Estimates, from a fitted model

# ML-estimated bulk modulus [GPa]; ML-estimated θ_D [K]; ML-estimated highest Γ-point phonon frequency [cm^-1]; ML-estimated enthalpy of formation [eV/at.]
Zr2N: 160 420 517 -1.4
ZrBe12: 120 980 858 -0.20
ReSiC2: 270 520 909 0.01
LiAl0.7Fe0.3Ge2S6: 35 290 506 -0.8
Ti0.42Sn0.58O2 (space group P4_2/mnm, tetragonal): 200 630 809 -2.5
CuSiNi: 160 430 380 -0.31
SrTi6Se3N4: 130 440 586 -1.6
ZrAsO: 140 420 499 -2.2
La2IrI: 44 150 166 -1.2
HfCuSi2: 140 430 380 -0.52
Bi2Pt0.96Cd0.04: 100 180 150 -0.25
Co3Ge7: 140 400 304 -0.14
Hf3N2: 220 390 526 -1.6
SmAlS3: 80 350 442 -1.9
Ti3Ga0.044Al1.056C1.8: 160 730 662 -0.8
In0.539Nb2.1Ta0.9Te4: 68 200 274 -0.52
PSe0.3S0.7: 12 190 562 -0.20
CeNa8O6: 58 460 476 -2.0
DyRhSb: 110 250 200 -1.0
Lu2CaAl2O7 (space group I4/mmm): 190 570 784 -3.6
CaMg(GeO3)2: 110 520 878 -2.6
Mn2TiS6: 48 330 408 -1.0
SrSi2O5: 110 550 1136 -3.3
Dy2Si2MoO10: 150 470 1049 -3.2